Estimates, from a fitted model

# ML-estimated thermal conductivity [W/(m K)]
YSbSe2O 1.6
Al0.75B0.25N (P63mc) 19
CdTe0.95Se0.05 (F-43m, No. 216) 3.2
CsGe0.75Mn0.25I3 0.35
NaAlGe3O8 2.7
Ca(AgSe)2 0.9
Ag0.5Na0.5Br 0.72
Mn0.02Ba0.98Te (F-43m) 3.5
RbGd(NbO4)2 1.4
CoSnBr 2.0
SrSe3 1.2
LiH4IrO4 2.9
ZnSiAu2 32
RbOs2P2 13
YAsTe 2.0
Te2PtC2O3Cl8 1.0